Machine-learning estimates, not calculations

| Compound | Theory | Remark | Work of separation W_sep [J m-2] |
|---|---|---|---|
| film of tetragonal TiGa3 (112) on monoclinic Ni3Sn4 (100) | ML-estimated r²SCAN+rVV10 | - | 2.73 |
| Ce (111)–BN (110) (zinc blende type) interface | ML-estimated r²SCAN+rVV10 | this method failed its lab check | 1.96 |